Note: every value here is a machine-learned estimate of the named method's result; none was calculated or measured. Some random noise has been added.

Within the ML-r2SCAN approximation, the interface segregation energy (lowest-energy interface site minus semiconductor bulk site) for one Fe atom in an interstitial position at the buried interface of W5Si3-covered Si(111) (remark: an idealized interface) takes the value -2.9 eV.
The value we adopt for the ML-r2SCAN interface segregation energy (referenced to the dopant inside the semiconductor, negative if the best interface site attracts it) of the Cr_i defect at the interface that Si(001) forms with amorphous Ta0.7Ga0.3O2.2 (remark: an idealized interface; a learned potential made the glass) is about -0.9 eV.
The interface segregation energy (referenced to the dopant inside the semiconductor, negative if the best interface site attracts it) for one W atom in an interstitial position at the buried interface of Ti2Pd3-covered Si(001) (remark: an idealized interface), according to ML-r2SCAN, is about -2.6 eV.
Estimated segregation energy per dopant atom for an interface between amorphous Tm0.9Zn0.1O1.45 and Ge(001) containing a single Sc interstitial (remark: an idealized interface; a learned potential made the glass) (ML-r2SCAN): -8.2 eV.
Modelling the Rh/Si(111) heterointerface hosting the P_Si substitutional defect (remark: an idealized interface) with ML-r2SCAN, one finds that the best-site segregation energy (interface minus semiconductor interior) is about -0.8 eV.
ML-r2SCAN | the EuSi2 (ThSi2 type)/Ge(110) interface with one Ru atom in an interstitial position (remark: an idealized interface) | segregation energy (energy change on moving the dopant from inside the semiconductor to its most stable interface site) | -3.7 eV
For the interface segregation energy of an extra Cr atom between lattice sites at the plane of contact between TiAl3 (D022) and Si(001) (remark: an idealized interface), ML-r2SCAN yields -1.5 eV.
Result for the YPt2/Si(110) interface with substitutional Se (remark: an idealized interface), ML-r2SCAN level, segregation energy (energy change on moving the dopant from inside the semiconductor to its most stable interface site): -2.69 eV.
The ML-r2SCAN number for the interface segregation energy (lowest-energy interface site minus semiconductor bulk site) of substitutional Sb sitting between the AuAl2 film and the Si(001) surface (remark: an idealized interface) is -1.5 eV.
